Values estimated by a neural network (not calculations):

amorphous Co0.59Si0.16P0.25 was studied in ML-r²SCAN (remark: a learned potential made the glass), where its density ρ equals 7.02 g cm⁻³.
amorphous Si88Al10B2 oxide was studied in ML-r2SCAN+rVV10 (remark: a learned potential made the glass), where its density ρ equals 2.24 g cm⁻³.
Within ML-r²SCAN, amorphous Si73Al23Ta4 oxide (remark: a learned potential made the glass) is found to have a formation energy per atom of -2.94 eV atom⁻¹.
the AlAs(001)–Ag3Sn interface was studied in ML-r²SCAN, where its interfacial energy equals 0.77 J/m².